Task: estimate the ML-HSE06+D3 result for trigonal Mg₅SnS₆ [P3̄m1, #164].
Answer: formation energy from the elements -1.4 eV/atom

Task: estimate the ML-r²SCAN result for Ca2TiZrO6 [Pban].
Answer: ε∞ 4.8